# Properties predicted by machine learning for possibly hypothetical materials (not simulated directly)

Calculations on I-4 Ni3P(110) on I41/amd CaCrO4(101) with ML-r2SCAN+rVV10 with HSE06 band edges (remark: this method failed a lab check) yield a Schottky barrier to the conduction band of 0.4 eV.
With ML-r2SCAN+rVV10 with HSE06 band edges, we obtain for the R-3m Ti8C5(0001)/I4/mmm Sm2O2Te(102) interface (remark: this method failed a lab check; 4f levels left out) a Schottky barrier to the conduction band of 0.2 eV.
Calculations on the Cmcm Nb2B3(010)/Pm-3m LaAlO3(110) interface with ML-r2SCAN+rVV10 with HSE06 band edges (remark: this method failed a lab check) yield a Schottky barrier to the conduction band of 0.8 eV.
With ML-r2SCAN+rVV10 with HSE06 band edges, we obtain for the Fm-3m TiN(100)/I4/mmm KAgO(110) interface (remark: this method failed a lab check) a Schottky barrier to the conduction band of 0.2 eV.
With ML-r2SCAN+rVV10 with HSE06 band edges, we obtain for Fd-3m LaRu2(111) on I-42d AgGaTe2(110) (remark: this method failed a lab check) a Schottky barrier to the conduction band of 0.4 eV.
Calculations on P63/mmc Lu(0001) on I-42d ZnSnSb2(110), fit 3 with ML-r2SCAN+rVV10 with HSE06 band edges (remark: this method failed a lab check) yield a Schottky barrier to the conduction band of 0.2 eV.
With ML-r2SCAN+rVV10 with HSE06 band edges, we obtain for the Pm-3m RuAl(100)/R-3m SnSb2Te4(0001) interface (remark: this method failed a lab check) a Schottky barrier to the conduction band of 0.0 eV.
Calculations on the Cmcm BaPd(010)/F-43m NbRuSb(100) interface with ML-r2SCAN+rVV10 with HSE06 band edges (remark: this method failed a lab check) yield a Schottky barrier to the conduction band of 0.3 eV.
Calculations on the I41md NbAs(001)/P312 SrGeTeO6(11-22) interface with ML-r2SCAN+rVV10 with HSE06 band edges (remark: this method failed a lab check) yield a Schottky barrier to the conduction band of 0.7 eV.
Calculations on the Pm-3m SrMg(100)/C2/m As2Te3(100) interface with ML-r2SCAN+rVV10 with HSE06 band edges (remark: this method failed a lab check) yield a Schottky barrier to the conduction band of 0.2 eV.
Calculations on Cmcm VB(010) on Pc Ag2ZnSiS4(010) with ML-r2SCAN+rVV10 with HSE06 band edges (remark: this method failed a lab check) yield a Schottky barrier to the conduction band of 1.2 eV.
Calculations on the Pm-3m ScRh3(110)/Pnma LaYO3(100) interface with ML-r2SCAN+rVV10 with HSE06 band edges (remark: this method failed a lab check) yield a Schottky barrier to the conduction band of 2.9 eV.